# A fitted model's guesses for known or invented materials (not simulated directly)

Ba2IrPtN (P4/mmm), (112) surface / ML-DFT (PBEsol) / specific surface energy 0.8 J/m2
melt-quenched amorphous Si0.29As0.1Te0.08Se0.53 / ML-r2SCAN+rVV10 (remark: a learned potential made the glass) / mass density (ρ) 3.6 g/cc
amorphous Ge22Sb15Te36Se27 / ML-r2SCAN+D3 (remark: a learned potential made the glass) / predicted band gap excluding tail states 1.2 eV
PbTi3O7 (C2), (001) surface / ML-r2SCAN meta-GGA / ionization potential 5.7 eV